Rough figures, taken from calculations and perturbed at random

wurtzite AlN (space group P63mc), Si atom occupying an Al site beside a C_N substitution | approximate HSE06 | fixed-charge binding energy (q = +2) -0.13 eV
β-Si3N4, single Ge atom replacing Si directly beside Ge at a site normally held by Si | approximate HSE06 | binding energy (positive if they attract) (Fermi level at mid-gap) 0.09 eV
hexagonal GeO2, F on O's site next to F on O's site | approximate HSE06 | neutral-state association energy 2.44 eV
monoclinic Ga2O3, substitutional Al on the Ga sublattice paired with substitutional Ti on the Ga sublattice | approximate HSE06 | pair binding energy at total charge 0 -0.25 eV
HfO2 (space group Pca21), single N atom replacing O in the first coordination shell of F on the O sublattice | approximate HSE06 | binding energy (Fermi level at mid-gap) 0.3 eV
Y3Al5O12 (space group Ia-3d), mobile interstitial P with charge +5, garnet | approximate r2SCAN | migration barrier (in all three dimensions) 2.7 eV
3C-SiC, nearest-neighbour configuration of the H_i defect and an interstitial H atom | approximate HSE06 | thermodynamic charge transition level (+2/0) from the valence band 0.41 eV
θ-Al2O3, vacancy on the Al sublattice adjacent to a single Ga atom replacing Al | approximate HSE06 (remark: Ga_Al–v_Al(-3) may not be converged) | transition level above valence band (-2/-3) 2.9 eV
bixbyite indium oxide (space group Ia-3), interstitial vanadium diffusion, charge state +5 | approximate HSE06 | migration barrier for 3D diffusion 1.97 eV
Si, Sn in interstitial configuration [0], diamond-cubic | approximate HSE06 (remark: In r2SCAN a form with the displaced host atom further from the guest, or the host further rearranged, lies up to 0.1 eV below the lowest compact form) | kinetic barrier to long-range diffusion (in all three dimensions) 1.32 eV
crystalline InGaZnO4, with Ga and Zn ordered in rows, Al on Ga's site next to Al on Ga's site | approximate HSE06 | Fermi-level-dependent binding energy at the valence band's top -0.2 eV
HfZrO4 (space group Pc), La occupying one Hf site and substitutional W on the Hf site on neighbouring sites, an ordered alloy | approximate HSE06 | +1/0 ionization level above the VBM 3.39 eV